Output of a DFT surrogate for materials that may not exist (not simulated directly).

Calculations on Pt3Ga (space group P4/mbm) with ML-DFT (r2SCAN) yield a Fermi velocity vF (rms) of 3.43 ×10⁵ m/s.

Calculations on Zr4CSe (space group C2/m) with ML-DFT (r2SCAN) yield a Fermi velocity vF (rms) of 3.12 ×10⁵ m/s.

With ML-DFT (r2SCAN), we obtain for VPdZn6 (space group Amm2) a Fermi velocity vF (rms) of 3.73 ×10⁵ m/s.

With ML-DFT (r2SCAN), we obtain for Zn3CuCa (space group Cmcm) a Fermi velocity vF (rms) of 7.03 ×10⁵ m/s.

Calculations on Ru3Ta2Ga (space group P4/mmm) with ML-DFT (r2SCAN) yield a Fermi velocity vF (rms) of 3.94 ×10⁵ m/s.

With ML-DFT (r2SCAN), we obtain for VSr4 (space group Im-3m) a Fermi velocity vF (rms) of 2.80 ×10⁵ m/s.

Calculations on Ba7NaZn3SnRh3 (space group I-4m2) with ML-r2SCAN+rVV10 yield a Fermi velocity vF (rms) of 2.63 ×10⁵ m/s.

With ML-DFT (r2SCAN), we obtain for ZnCr3 (space group Fm-3m) a Fermi velocity vF (rms) of 2.97 ×10⁵ m/s.

With ML-DFT (r2SCAN), we obtain for In2Ag2Zr3 (space group C2/m) a Fermi velocity vF (rms) of 3.11 ×10⁵ m/s.

Calculations on YLaAsS (space group R3m) with ML-r2SCAN+rVV10 yield a Fermi velocity vF (rms) of 7.64 ×10⁵ m/s.

With ML-DFT (r2SCAN), we obtain for SrCa6NiRu (space group R3m) a Fermi velocity vF (rms) of 3.47 ×10⁵ m/s.

Calculations on IrZrAu (space group P4/nmm) with ML-DFT (r2SCAN) yield a Fermi velocity vF (rms) of 4.64 ×10⁵ m/s.

With ML-DFT (r2SCAN), we obtain for In4As3 (space group C2/m) a Fermi velocity vF (rms) of 7.25 ×10⁵ m/s.

With ML-DFT (r2SCAN), we obtain for ZnCuIrLa (space group R3m) a Fermi velocity vF (rms) of 5.08 ×10⁵ m/s.

Calculations on Pd7YGe2 (space group I4/mmm) with ML-DFT (r2SCAN) yield a Fermi velocity vF (rms) of 6.16 ×10⁵ m/s.

With ML-r2SCAN+rVV10, we obtain for Sc2Rb3GeTe6 (space group C2/m) a Fermi velocity vF (rms) of 2.57 ×10⁵ m/s.

With ML-DFT (r2SCAN), we obtain for Ga3Zn4MgBa2 (space group P-4m2) a Fermi velocity vF (rms) of 6.12 ×10⁵ m/s.

Calculations on Sn12Pt7Sc2 (space group P-6) with ML-DFT (r2SCAN) yield a Fermi velocity vF (rms) of 4.89 ×10⁵ m/s.

Calculations on Ni3AgTi4 (space group I4/mmm) with ML-DFT (r2SCAN) yield a Fermi velocity vF (rms) of 2.90 ×10⁵ m/s.

With ML-DFT (r2SCAN), we obtain for HfNi8InGa6 (space group P2/m) a Fermi velocity vF (rms) of 4.55 ×10⁵ m/s.

Calculations on Co2LuGe2 (space group I4/mmm) with ML-DFT (r2SCAN) yield a Fermi velocity vF (rms) of 4.13 ×10⁵ m/s.

With ML-DFT (r2SCAN), we obtain for LuZnAg3 (space group P21/m) a Fermi velocity vF (rms) of 6.66 ×10⁵ m/s.

With ML-DFT (r2SCAN), we obtain for praseodymium disilicide (space group I41/amd) a Fermi velocity vF (rms) of 7.23 ×10⁵ m/s.

Calculations on VZrB4 (space group Immm) with ML-DFT (r2SCAN) yield a Fermi velocity vF (rms) of 5.16 ×10⁵ m/s.

With ML-DFT (r2SCAN), we obtain for Zr7Mg2C3N6 (space group P-3m1) a Fermi velocity vF (rms) of 6.93 ×10⁵ m/s.

With ML-DFT (r2SCAN), we obtain for Zr11Li2N12O (space group C2/m) a Fermi velocity vF (rms) of 6.06 ×10⁵ m/s.

Calculations on Mn3InTe4Pd14 (space group Pa-3) with ML-DFT (r2SCAN) yield a Fermi velocity vF (rms) of 3.47 ×10⁵ m/s.

With ML-DFT (r2SCAN), we obtain for Rh6VGe3Sb (space group P-6m2) a Fermi velocity vF (rms) of 2.63 ×10⁵ m/s.

With ML-DFT (r2SCAN), we obtain for Ca4IrSb (space group P4/mmm) a Fermi velocity vF (rms) of 3.85 ×10⁵ m/s.

With ML-DFT (r2SCAN), we obtain for Fe2HfLa (space group I4/mmm) a Fermi velocity vF (rms) of 3.29 ×10⁵ m/s.

Calculations on Rh3TiGe2 (space group P63/mmc) with ML-DFT (r2SCAN) yield a Fermi velocity vF (rms) of 3.80 ×10⁵ m/s.

Calculations on Ga6Zn5 (space group C2/m) with ML-DFT (r2SCAN) yield a Fermi velocity vF (rms) of 9.9 ×10⁵ m/s.